Estimated by a model fitted to DFT

[ML-estimated HSE06] beta-Ga2O3 in C2/m, S_O-Na_i pair: binding energy of the pair in charge state +3 = -0.5 eV
[ML-estimated HSE06] ZB InP, nearest-neighbor pair of a C atom at an interstitial site and a S atom occupying a P site: energy released by the reaction S_P(+1) + C_i(+2) → S_P–C_i(+3) = -0.74 eV
[ML-estimated HSE06] sinoite (Si2N2O), O_N-F_i complex: binding energy evaluated at the conduction band's bottom = 0.09 eV
[ML-predicted HSE06] alpha-Al2O3, nearest-neighbor pair of a Zn atom occupying an Al site and Li at an Al site: binding energy of the +1 complex = 0.43 eV
[ML-predicted HSE06] cubic Y2O3 in Ia-3, one Sb atom in place of a host Y atom with Ta at a site normally held by Y as its nearest neighbour: binding energy at E_F = mid-gap = -0.27 eV
[surrogate HSE06] ferroelectric orthorhombic HfO2, interstitial Cu atom and the C-on-O substitution on neighbouring sites: pair binding energy (C_O(0) + Cu_i(+1) → C_O–Cu_i(+1)) = 1.11 eV
[surrogate HSE06] wurtzite GaN, Al on Ga's site next to N on Ga's site: binding energy of the pair in charge state -1 = 0.26 eV
[surrogate HSE06] rutile SnO2, complex of Be substituting for Sn and a Ni atom at an interstitial site: pair binding energy (Be_Sn(0) + Ni_i(+2) → Be_Sn–Ni_i(+2)) = 2.37 eV